Estimates for ideal, clean interfaces

RhTe(10-10) [P6_3/mmc] covered by Al(110) [Fm-3m] was studied in ML-estimated r2SCAN+rVV10, where its work of separation equals 1.67 J m⁻². Within ML-estimated r2SCAN+rVV10, Sr(001) in contact with ZrO2-terminated cubic perovskite-type BaZrO3(001) (remark: this method failed a lab check: a work of adhesion's change between two substrates) is found to have a work of separation of 1.35 J m⁻². GaGeTe(0001) [R-3m] covered by MnPS3(001) [C2/m] was studied in ML-estimated r2SCAN+rVV10, where its work of separation equals 0.22 J m⁻². Within ML-estimated r2SCAN+rVV10, P63/mcm Zr5Al3C(10-10) on Cmcm SnSe(010) (remark: this method failed a lab check: work of separation) is found to have a work of separation of 1.47 J m⁻². Within ML-estimated r2SCAN+rVV10, Pnna BiNbO4(010) on C2/m NiPS3(001) is found to have a work of separation of 0.33 J m⁻². Within ML-estimated r2SCAN+rVV10, ZnO(10-10) [P6_3mc] covered by Hf3Ge2(111) [P4/mbm] (remark: this method failed a lab check: work of separation) is found to have a work of separation of 2.83 J m⁻². Within ML-estimated r2SCAN+rVV10, Pm-3m SrHg(100) on R-3m MgB9N(0001) (remark: this method failed a lab check: work of separation) is found to have a work of separation of 1.42 J m⁻². Within ML-estimated r2SCAN+rVV10, KDyS2(0001) [R-3m] covered by Zr2Se(100) [Pnnm] (remark: this method failed a lab check: work of separation) is found to have a work of separation of 0.28 J m⁻². Tl(0001) in contact with fluorite-type BaF2(111) was studied in ML-estimated r2SCAN+rVV10 (remark: this method failed a lab check: a work of adhesion's change between two substrates), where its work of separation equals 0.36 J m⁻². Within ML-estimated r2SCAN+rVV10, NdMg2(110) [Fd-3m] covered by LuIr2(110) [Fd-3m] is found to have a work of separation of 3.65 J m⁻². Within ML-estimated r2SCAN+rVV10, LaH2(110) [Fm-3m] covered by Zr(10-11) [P6_3/mmc] is found to have a work of separation of 1.77 J m⁻². Within ML-estimated r2SCAN+rVV10, Fm-3m Cs2PbCl6(111) on Fm-3m Rb2PbCl6(111) is found to have a work of separation of 0.28 J m⁻².